Surrogate-model predictions

wurtzite GaN (P63mc), Sc on Ga's site next to interstitial Cu by surrogate HSE06 → binding energy of the pair in charge state -1 0.45 eV
m-HfO2, Be at a site normally held by Hf and N on the O sublattice on neighbouring sites by ML-estimated HSE06 → binding energy of the complex formed via Be_Hf(0) + N_O(+3) → Be_Hf–N_O(+3) 4.65 eV
beta-Ga2O3 (C2/m), 1NN complex of As on the O sublattice with Mg at a site normally held by Ga by ML-estimated HSE06 → binding energy (Fermi level at mid-gap) 0.78 eV
4H-SiC, nearest-neighbour pair of a single Au atom replacing C and the B-on-C substitution by estimated HSE06 → binding energy when E_F lies at mid-gap 0.6 eV